Neural-network predictions for real and hypothetical materials

Crystal; Symmetry; System; Method; Remark; Result
Li2La2Nb3O10; #38; (011) slab; ML-DFT (r2SCAN); -; WF 2.71 eV
Li6Ho(BO3)3; #14; interstitial B (B_i), growth conditions giving the lowest defect formation energy; ML-r²SCAN with HSE06 band edges; further charges may be stable; formation energy with the Fermi level at midgap 3.16 eV
AgSb2; P21/c; neutral Sb vacancy, Sb-rich; ML-r²SCAN+rVV10; -; energy of formation 1.15 eV
NbRuRhGa; F-43m; -; ML-DFT (r2SCAN); -; free-carrier plasma frequency 3.09 eV
non-crystalline Ga0.42In0.02Se0.56; -; -; ML-r²SCAN with HSE06's shift; "a learned potential made the glass; this method failed a lab check"; estimated Tauc gap 1.72 eV
Mg3Sn on amorphous ZrO2; -; -; ML-DFT (r2SCAN); "a learned potential made the glass; this method failed a lab check"; effective work function (EWF) 3.48 eV
non-crystalline Sr0.57Sc0.24Hf0.19O1.31; -; -; ML-r²SCAN+rVV10; a learned potential made the glass; formation energy per atom -3.42 eV atom⁻¹
KAs4O6Br; #191; -; ML-r²SCAN+rVV10; without LO-TO splitting; highest-frequency Γ mode without LO–TO splitting 816 cm^-1
amorphous Ge13S54Se33; -; -; ML-DFT (r2SCAN); a learned potential made the glass; ε(0) 5.90
non-crystalline Ge0.09Sb0.41Se0.26S0.24; -; -; an ML model of a learned potential; -; ρ 4.73 g/cm^3
Al(111)/Sr-terminated orthorhombic perovskite-type SrZrO3(101); -; -; ML-r²SCAN+rVV10; this method failed a lab check; work of interfacial separation per unit area 1.08 J/m2
K(110)/MnP-type NiGe(111); -; -; ML-r²SCAN+rVV10; this method failed a lab check; work of interfacial separation per unit area 1.22 J/m2
Ti5W3C8; #166; -; ML-DFT (PBEsol); -; compression modulus 323 GPa
Ba3Mg2Sb4; #12; -; ML-r²SCAN+rVV10; -; free-carrier plasma frequency 0.82 eV
C9H7NOS2; #14; (100) slab; ML-r²SCAN+rVV10; -; ionization potential (IP) 5.02 eV
cubic KI(100) with a hexagonal Cr2AlC(10-10) overlayer; -; -; ML-r²SCAN+rVV10; this method failed a lab check; interface separation energy 0.34 J/m2